{"compound": "In0.25Ga0.75As0.3125Sb0.6875/Cd0.1875Zn0.8125Se0.8125Te0.1875 heterostructure (substrate: InAs(001))", "method": "ML-HSE06+SOC", "remark": "this method failed a lab check", "conduction band discontinuity ΔEc (positive if higher in the second layer) [eV]": 0.16}
{"compound": "RbNaAg2Cl4", "space_group": "I222, no. 23", "method": "ML-r2SCAN+rVV10", "CBM effective mass [mₑ]": 0.47}
{"compound": "Zn2Ga3Sn2", "space_group": "C2/m, no. 12", "method": "ML-r2SCAN", "plasma frequency [eV]": 7.49}
{"compound": "Ba2NdAlO5", "space_group": "P2_1, no. 4", "system": "vacancy-mediated neodymium self-diffusion, ion charge: 2, path: the easiest", "method": "ML-r2SCAN on a learned potential's paths", "migration barrier [eV]": 2.65}
{"compound": "amorphous Sb75W25 oxynitride with 20% N", "method": "ML-r2SCAN with HSE06's shift", "remark": "a learned potential made the glass; this method failed a lab check", "predicted Tauc gap [eV]": 3.16}
{"compound": "HfFe2In9", "space_group": "P4/mmm, no. 123", "method": "ML-r2SCAN", "predicted band gap [eV]": 0.00}
{"compound": "amorphous La22Sb15S49Te14", "method": "an ML model of a learned potential", "mass per unit volume [g/cm3]": 4.99}
{"compound": "face-centered cubic Au(100)/tetragonal AgLaOS(001)", "method": "ML-r2SCAN+rVV10 with HSE06 band edges", "remark": "this method failed a lab check", "n-SBH [eV]": 1.86}
{"compound": "amorphous 67.6Y2O3–17.6Sc2O3–7.4HfO2–7.4ZrO2 (mol%)", "method": "ML-r2SCAN+rVV10", "remark": "a learned potential made the glass", "E-modulus [GPa]": 119}
{"compound": "Si0.84375Ge0.125Sn0.03125/Si0.78125Ge0.21875 heterostructure (substrate: Si(001))", "method": "ML-HSE06+SOC", "remark": "this method failed a lab check", "valence band discontinuity ΔEv (positive if higher in the first layer) [eV]": 0.04}
{"compound": "AgNbO3/Ba0.5Sr0.5Zr0.25Ti0.75O3 heterostructure (substrate: Sr0.5Ca0.5ZrO3(001))", "method": "an ML model of a dielectric-dependent hybrid+SOC", "remark": "this method failed a lab check", "valence band discontinuity ΔEv (positive if higher in the first layer) [eV]": 0.62}
{"compound": "amorphous Sn53B29Si18 oxynitride with 11% N", "method": "ML-r2SCAN with HSE06's shift", "remark": "a learned potential made the glass; this method failed a lab check", "predicted Tauc gap [eV]": 3.30}
{"compound": "amorphous 57.3HfO2–23.8ZrO2–8.1Al2O3–10.8SiO2 (mol%)", "method": "ML-r2SCAN+rVV10", "remark": "a learned potential made the glass", "E-modulus [GPa]": 139}
{"compound": "CsRb7Au2O", "space_group": "I4mm", "method": "ML-r2SCAN", "enthalpy of formation [eV per atom]": -0.39}
{"compound": "CaLa2Te2Se2", "space_group": "Fmmm, no. 69", "method": "ML-r2SCAN+rVV10", "CBM effective mass [mₑ]": 0.46}
{"compound": "orthorhombic FeP2(010)/cubic CsPbF3(110) interface", "method": "ML-r2SCAN+rVV10 with HSE06 band edges", "valence band discontinuity ΔEv (positive if higher in the film) [eV]": -0.14}
{"compound": "Zr12Nb18Cu2Ag3Bi5", "space_group": "Pmm2, no. 25", "method": "ML-r2SCAN", "shear modulus G [GPa]": 39.3}
{"compound": "orthorhombic Zn2SnO4(100) [spinel (110)]/tetragonal SnO2(100) interface", "method": "ML-r2SCAN+rVV10 with HSE06 band edges", "valence band discontinuity ΔEv (positive if higher in the film) [eV]": 1.07}
{"compound": "Sc3Ru", "space_group": "P2_13, no. 198", "system": "Ru_Sc–Sc_Ru double antisite, charge: 0", "method": "ML-r2SCAN", "E_f (close antisite pair) [eV]": 2.82}
{"compound": "SrAl2ThO6", "space_group": "P4/mmm, no. 123", "method": "ML-r2SCAN", "remark": "without LO-TO splitting", "highest optical phonon frequency at Γ [cm⁻¹]": 768}
{"compound": "Sr2Ca3Pd2", "space_group": "C2/m, no. 12", "method": "ML-HSE06", "predicted band gap [eV]": 0.00}
{"compound": "film of Nb6C5 on BP(001)", "method": "ML-r2SCAN with HSE06 band edges", "remark": "this method failed a lab check", "n-SBH [eV]": 1.05}
{"compound": "amorphous 85.7ZrO2–14.3Al2O3 (mol%)", "method": "ML-r2SCAN+rVV10", "remark": "a learned potential made the glass", "formation energy [eV per atom]": -3.57}
{"compound": "BaTiO3/Sr0.5Ca0.5Sn0.75Ge0.25O3 on Ba0.5Pb0.5TiO3(001)", "method": "an ML model of a dielectric-dependent hybrid+SOC", "remark": "this method failed a lab check", "valence band discontinuity ΔEv (positive if higher in the first layer) [eV]": 0.88}